Estimates, from a fitted model

Table. ML-estimated band gap E_g [eV].
LiWF1.2Cl4.8: 1.51
Ca2CuMoO6 (I4/m): 1.86
PdI1.6Cl0.4O6: 1.66
Bi2Te1.33S1.67 (R-3m): 0.28
YbScO3: 4.30
C0.25Te0.75: 0.90
Hg3AsSe3.2Te0.8Br: 1.97
MnZn(GeP2)2 (Pna21): 1.42